Approximate values from a learned model:

ML-r2SCAN meta-GGA run on La4PtO7 (lanthanum platinum oxide) (space group C2/m) finished: max. phonon frequency = 680 cm-1
ML-r2SCAN meta-GGA run on Ca2Sc5Cu2PtO7 (space group P21/c) finished: max. phonon frequency = 640 cm-1